Every entry in this file is a machine-learned estimate of what the listed functional would return, not a calculated or measured result. Some random noise has been added.

In the ML-r²SCAN description of tungsten carbide-type tantalum nitride (10$\bar{1}$0) covered first with 9.5 atoms/nm² of B and then with titanium nitride (001) (remark: not checked against measurements), the relaxed separation work is 1.6 J/m².
With ML-HSE, the binding energy (positive if they attract) (between neutral defects) for the complex formed by a lithium interstitial defect and a silver interstitial defect in diamond cubic Si is 0.6 eV.
Checked the ML-r²SCAN interface segregation energy (referenced to the dopant inside the semiconductor, negative if the best interface site attracts it) for substitutional Al at the SiGe(001) face beneath a layer of trivanadium silicide (remark: an idealized interface) and got -0.91 eV.
ML-r2SCAN+rVV10 puts the interfacial work of separation (both surfaces relaxed, impurity retained by the one that binds it more strongly) for Zr-terminated zirconium tin carbide (0001) covered first with O at an areal density of 13.3 nm^-2 and then with chromium(110) (remark: this method has passed no lab check, and failed one on pairs that react) at 2.8 J/m².
ML-HSE puts the binding energy E_b (neutral defects, > 0 is attractive) for As on O's site next to Sc on Al's site in α-Al2O3 (R-3c) at -0.23 eV.
Estimated pair binding energy (neutral charge states, negative if unbound) for one Ni atom adsorbed on the sheet directly beside the As_Se substitutional defect in 1L molybdenum diselenide (ML-HSE): about 1.6 eV.
For the S–vacancy complex (S(O)–V(Si)) in alpha-quartz silica, the association energy (isolated defects minus complex) for neutral defects expected from ML-HSE is 5.4 eV.
We consider the ($\mathrm{Mn_{i}}$–$\mathrm{Br_{N}}$) defect complex in beta-trisilicon tetranitride, for which the ML-HSE E$_{bind}$ (positive means attraction) for neutral defects is -0.1 eV.
The entry for a Cr interstitial defect next to an As dopant on an O site in C-type Sc2O3 records the ML-HSE binding energy (positive if they attract) (between neutral defects) as about 3.56 eV.
The ML-HSE number for the binding energy for neutral defects (isolated defects minus complex) of Li on Si's site next to interstitial Ag in zinc-blende SiGe (F-43m, an ordered alloy) is about 3.3 eV.
Evaluating the pairing energy (energy cost of separating the pair) for neutral pair from neutral constituents for a complex of substitutional W and substitutional Nb in α-Ge with ML-HSE gives 1.6 eV.
Question: For B on Ga's site next to Pd on Ga's site in β-Ga2O3 (C2/m), what is the pairing energy (> 0 is attractive) for neutral defects in ML-HSE? Answer: about 0.5 eV.
The ML-HSE value of the neutral-interstitial binding energy for a cluster of three Mg substituted next to a vacancy in Ge after capturing one Na atom in an interstitial position is about 1.6 eV.
The entry for one Na atom in an interstitial position placed at the Mo$_3$Ge (A15)-on-germanium(001) interface (remark: an idealized interface) records the ML-r²SCAN segregation energy (negative when the best interface site is more stable than a site inside the semiconductor) as -1.7 eV.
Going by ML-HSE, the cluster binding energy (isolated neutral vacancy and dopants minus the neutral cluster) for a monovacancy with one Sb and one Ga substituted in its first shell in silicon-I should be about 2.7 eV.
Q: What is the ML-HSE interstitial binding energy (relative to the existing neutral cluster and a distant neutral interstitial, positive if bound) for diamond-cubic Ge (Fd-3m) containing an extra Au atom between lattice sites attached to a vacancy with one Se on neighbouring lattice sites? A: about 4.3 eV.
